Rough figures, taken from calculations and perturbed at random

| Formula | Space group | System | Method | Remark | Result |
|---|---|---|---|---|---|
| HfO<sub>2</sub> | Pca2<sub>1</sub>, orthorhombic | La-for-Hf substitution paired with a Ta-for-Hf substitution (La<sub>Hf</sub>–Ta<sub>Hf</sub>) | approximate HSE06 hybrid DFT | - | binding energy (positive if they attract) (La_Hf(-1) + Ta_Hf(-2) → La_Hf–Ta_Hf(-3)) 0.28 eV |
| molybdenite (MoS<sub>2</sub>) | P6<sub>3</sub>/mmc, hexagonal | Cl-for-S substitution paired with an O-for-S substitution (Cl<sub>S</sub>–O<sub>S</sub>) | approximate HSE06 hybrid DFT | - | binding energy (positive if they attract) (Cl_S(+1) + O_S(0) → Cl_S–O_S(+1)) 0.03 eV |
| corundum (Al<sub>2</sub>O<sub>3</sub>) | - | Ti-for-Al substitution paired with a Zn-for-Al substitution (Ti<sub>Al</sub>–Zn<sub>Al</sub>) | approximate HSE06 hybrid DFT | - | binding energy (positive if they attract) (Ti_Al(+1) + Zn_Al(-1) → Ti_Al–Zn_Al(0)) 0.89 eV |
| zinc-blende GaAs | F-43m, cubic | O-for-As substitution paired with a Ga monovacancy (O<sub>As</sub>–V<sub>Ga</sub>) | approximate HSE06 hybrid DFT | v_Ga can rearrange into a lower defect | binding energy (positive if they attract) (O_As(+1) + v_Ga(-3) → O_As–v_Ga(-2)) 2.22 eV |
| bixbyite In<sub>2</sub>O<sub>3</sub> | Ia-3, cubic | Al-for-In substitution paired with a N-for-O substitution (Al<sub>In</sub>–N<sub>O</sub>) | approximate HSE06 hybrid DFT | - | binding energy (positive if they attract) (Al_In(0) + N_O(0) → Al_In–N_O(0)) -0.05 eV |
| wurtzite GaN | P6<sub>3</sub>mc, hexagonal | Mn-for-Ga substitution paired with a Si-for-Ga substitution (Mn<sub>Ga</sub>–Si<sub>Ga</sub>) | approximate HSE06 hybrid DFT | - | binding energy (positive if they attract) (Mn_Ga(+1) + Si_Ga(+1) → Mn_Ga–Si_Ga(+2)) 0.3 eV |
| α-quartz SiO<sub>2</sub> | P3<sub>2</sub>21, trigonal | Al-for-Si substitution paired with H in an interstitial position (Al<sub>Si</sub>–H<sub>i</sub>) | approximate HSE06 hybrid DFT | - | binding energy (positive if they attract) (Al_Si(-1) + H_i(+1) → Al_Si–H_i(0)) 1.94 eV |
| wurtzite BeO | P6<sub>3</sub>mc, hexagonal | F-for-O substitution paired with a F-for-O substitution (F<sub>O</sub>–F<sub>O</sub>) | approximate HSE06 hybrid DFT | F_O–F_O(-4) may not be converged; the host may rearrange around F_O–F_O(-4); some electrons of F_O(-3) may be the host's own | binding energy (positive if they attract) (F_O(-3) + F_O(-1) → F_O–F_O(-4)) 1.93 eV |
| 4H-SiC | P63mc | Cl on C's site next to P on Si's site | approximate HSE06 hybrid DFT | Cl_C–P_Si(+4) may not be converged | binding energy (positive if they attract) (Cl_C(+3) + P_Si(+1) → Cl_C–P_Si(+4)) -2.5 eV |
| InGaZnO<sub>4</sub> | P2/m, monoclinic | Hf-for-In substitution paired with a Sn-for-Ga substitution (Hf<sub>In</sub>–Sn<sub>Ga</sub>), ordered arrangement of the alloy atoms | approximate HSE06 hybrid DFT | Hf_In–Sn_Ga(+2) can rearrange into a lower defect | binding energy (positive if they attract) (between neutral defects) -0.11 eV |
| β-Ga<sub>2</sub>O<sub>3</sub> | - | Zn-for-Ga substitution paired with a Zn-for-Ga substitution (Zn<sub>Ga</sub>–Zn<sub>Ga</sub>) | approximate HSE06 hybrid DFT | - | binding energy (positive if they attract) (Zn_Ga(-1) + Zn_Ga(-1) → Zn_Ga–Zn_Ga(-2)) -0.3 eV |
| alpha-Ge | - | substitutional Ga paired with substitutional N (Ga<sub>Ge</sub>–N<sub>Ge</sub>) | approximate HSE06 hybrid DFT | - | binding energy (positive if they attract) (Ga_Ge(-1) + N_Ge(-1) → Ga_Ge–N_Ge(-2)) 0.12 eV |
| h-BN | P6<sub>3</sub>/mmc, hexagonal | Al-for-B substitution paired with a Si-for-B substitution (Al<sub>B</sub>–Si<sub>B</sub>) | approximate HSE06 hybrid DFT | - | binding energy (positive if they attract) (Al_B(0) + Si_B(+1) → Al_B–Si_B(+1)) 0.3 eV |
| HfZrO4 | Pc | W on Hf's site next to a vacancy of Zr, an ordered alloy | approximate HSE06 hybrid DFT | v_Zr can rearrange into a lower defect; a level of W_Hf–v_Zr may be missing | binding energy (positive if they attract) (W_Hf(0) + v_Zr(-4) → W_Hf–v_Zr(-4)) 0.52 eV |